Properties predicted by machine learning (not first-principles results).

We ran ML-r2SCAN meta-GGA on YCoNi2Ge2 (P3m1, no. 156) and found that its lowest plasma frequency is 2.2 eV.

When Sc4TiNi8Au (C222_1, no. 20) is calculated with ML-r2SCAN meta-GGA, the lowest plasma frequency is 2.3 eV.

We ran ML-r2SCAN meta-GGA on CuAuAl (C2/m, no. 12) and found that its lowest plasma frequency is 6.4 eV.

When Ni4Lu2Si3C3 (C2/c, no. 15) is calculated with ML-r2SCAN meta-GGA, the lowest plasma frequency is 1.9 eV.

We ran ML-r2SCAN meta-GGA on YMgRh (P-62m, no. 189) and found that its lowest plasma frequency is 3.0 eV.

When LaMgGa (Pnma) is calculated with ML-r2SCAN meta-GGA, the lowest plasma frequency is 1.3 eV.

We ran ML-r2SCAN meta-GGA on AgRhTe (P4/nmm, no. 129) and found that its lowest plasma frequency is 2.9 eV.

We ran ML-r2SCAN meta-GGA on Li4Ba3Ag8 (C2/m, no. 12) and found that its lowest plasma frequency is 2.7 eV.

When Y2MgSnIr2 (C2/m) is calculated with ML-r2SCAN meta-GGA, the lowest plasma frequency is 2.5 eV.

We ran ML-r2SCAN meta-GGA on Nb2Ru5InSi2 (P4/mbm, no. 127) and found that its lowest plasma frequency is 1.1 eV.

When La4InGe3 (Pmm2) is calculated with ML-r2SCAN meta-GGA, the lowest plasma frequency is 1.3 eV.

When MnHf2Zr7 (Immm, no. 71) is calculated with ML-r2SCAN meta-GGA, the lowest plasma frequency is 1.9 eV.

When Ca2AgIn3Al4 (P-4m2) is calculated with ML-r2SCAN meta-GGA, the lowest plasma frequency is 1.8 eV.

We ran ML-r2SCAN meta-GGA on CoPt8Zn2 (C2/m, no. 12) and found that its lowest plasma frequency is 2.8 eV.

We ran ML-r2SCAN meta-GGA on Sc6InGe3B4 (Cmmm, no. 65) and found that its lowest plasma frequency is 1.9 eV.

When Sr2AgIn4Ga3 (P-4m2, no. 115) is calculated with ML-r2SCAN meta-GGA, the lowest plasma frequency is 2.6 eV.